Machine-learning estimates for possibly hypothetical materials (not first-principles results):

With ML-r²SCAN+rVV10 shifted to the HSE06 gap, we obtain for Cs₃ClF₂ (space group P3̄m1, No. 164) a RI at 589 nm (along c) of 1.6. Calculations on GaCoFe₅Ge (space group Pmm2, No. 25) with ML-r2SCAN yield an interband imaginary permittivity ε″ at 2 eV of 20. Calculations on CaCo2SiP (space group I4mm) with ML-r2SCAN yield an interband imaginary permittivity ε″ at 0.75 eV of 29. With ML-r2SCAN, we obtain for DySe₂ (space group P4/nmm, No. 129) a density of 7.9 g/cm³. With ML-r2SCAN, we obtain for MgGa12Pd3Pt8 (space group P6/mmm) a LSPR quality factor −ε′/ε″ (λ = 633 nm) of 0.4. With ML-r²SCAN with HSE06 band edges, we obtain for the point defect Fe_Mg in MgSiN₂ (space group Pna2₁, No. 33) (remark: further charges may be stable) a (+/0) donor level below the conduction band of 3.6 eV. Calculations on Cu₆W₂Rb (space group Fd3̄m, No. 227) with ML-PBEsol yield a min(E_non-FM) − EFM of 0 meV per magnetic atom. With ML-r2SCAN, we obtain for Zr₅Sb₃Pb₆SeS₃ (space group Pmc2₁, No. 26) a F_vib including zero-point energy at 600 K of -203 meV atom⁻¹.